ML-DD-RSH-CAM with spin-orbit coupling gives PCl7 [P-421m] an estimated band gap E$_g$ of 5.86 eV.
ML-r²SCAN predicts that the (131) surface of HfGeGa [Cmcm] has a workfunction of 4.12 eV.
ML-r2SCAN+rVV10 with HSE06 band edges gives Al(111) on LiYF4(101) (scheelite structure) a Schottky barrier height for electrons of 3.21 eV.
ML-r2SCAN+rVV10 gives Si–B glass (14 at.% Si and 86 at.% B, 3.125 g/cc) (remark: a learned potential made the glass) a ΔE$_f$ of 0.32 eV/atom.
ML-r2SCAN+rVV10 with HSE06 band edges gives Fe on Er's site in CsErCdTe3 [Cmcm] (in the growth that favours it most) (remark: further charges may be stable) a defect formation energy with E$_F$ halfway between the VBM and CBM of 0.77 eV.
ML-DD-RSH-CAM with spin-orbit coupling predicts that rhombohedral GdIn$_{31}$O$_{48}$ [No. 148] has an estimated band gap E$_g$ of 3.69 eV.
ML-r2SCAN+rVV10 with HSE06 band edges predicts that monolayer h-BN on 1T-TaS2 (remark: this method failed a lab check) has a Schottky barrier height for electrons of 3.93 eV.
ML-r2SCAN+rVV10 with HSE06 band edges predicts that F-43m CuI(110) on Ia-3 Mg3P2(110) has a valence-band edge of CuI above that of Mg$_3$P$_2$ of 0.55 eV.
ML-r2SCAN+rVV10 with HSE06 band edges predicts that K(110)/NdSF(001) (remark: this method failed a lab check; 4f levels left out) has a Schottky barrier height for electrons of -0.41 eV.
ML-r2SCAN+rVV10 with HSE06 band edges gives a PrOI(001)/InGaAs$_2$(100) [zincblende (110)] stack (remark: 4f levels left out) a valence-band edge of PrOI above that of InGaAs$_2$ of -2.03 eV.
ML-HSE06 predicts that orthorhombic LiMnNb$_2$O$_6$F [No. 25] has an estimated band gap E$_g$ of 3.08 eV.
ML-r²SCAN predicts that Cs2TiNbPO8 [P212121] has a valence-band hole effective mass of 22.3 m_e.
ML-r2SCAN+rVV10 gives orthorhombic YH$_{22}$C$_{25}$NO$_6$ [No. 65] a CBM effective mass of 5.4 m_e.
ML-r²SCAN predicts that the (001) surface of orthorhombic BaFe$_2$GeSe$_6$ [No. 23] has an IP of 5.26 eV.
ML-HSE06 predicts that tetragonal RbLiCdSe$_2$ [No. 81] has an electronic dielectric constant of 4.60.
an ML model of a dielectric-dependent hybrid+SOC predicts that a β-Al$_{0.5}$In$_{0.5}$GaO$_3$/β-(Al$_{0.25}$Ga$_{0.75}$)$_2$O$_3$ heterostructure, strained to β-In$_{0.25}$Ga$_{1.75}$O$_3$ (010) (remark: this method failed a lab check) has a conduction-band edge of β-Al$_{0.5}$Ga$_{1.5}$O$_3$ above that of β-Al$_{0.5}$In$_{0.5}$GaO$_3$ of 0.48 eV.